Machine-learning estimates, not calculations

Compound & Theory & Remark & Work of separation [J/m²] \\
\hline
TiN(001) on La2O3(0001) (A-type sesquioxide structure) & ML-estimated r2SCAN+rVV10 & this method failed a lab check: a work of adhesion's change between two substrates & 1.02 \\
orthorhombic LaGaO3 (001)/cubic Na2S (110) & ML-estimated r2SCAN+rVV10 & - & 1 \\
L21 Co2FeAl (111)/tetragonal MoO2 (001) & ML-estimated r2SCAN+rVV10 & - & 2.82 \\
L12 NbRh3 (110)/tetragonal TiH2 (101) & ML-estimated r2SCAN+rVV10 & - & 3.66 \\